| Crystal | Symmetry | System | Functional | Surface energy [J/m²] |
|---|---|---|---|---|
| monoclinic gallium antimonide(10-1) | #12 | - | ML-r²SCAN | 0.4 |
| RaFe2O6 | P-31m | (20-21) surface | ML-r2SCAN+rVV10 | 0.9 |
| tetragonal LiAlSi2P4(100) | #82 | - | ML-r²SCAN | 1.1 |
| trigonal NaScHf2S6(11-21) | #162 | - | ML-r2SCAN+rVV10 | 0.6 |
| rhombohedral NdSm3Si3Ge(11-20) | #166 | - | ML-r²SCAN | 1.2 |
| trigonal Sr24Si5WO36(2-10) | #147 | - | ML-r²SCAN | 0.9 |
| Fe5Ge2B | I4/mcm | (100) surface | ML-r²SCAN | 1.3 |
| Ba2CuO2(BO3) | I-42m | (110) surface | ML-r²SCAN | 0.7 |